Formula; Method; Valence band lineup (Ba3SiO5 measured from SiO2) [eV]
trigonal SiO2 (10-10) covered by tetragonal Ba3SiO5 (112); ML-r2SCAN+rVV10 with HSE06 band edges; 4.26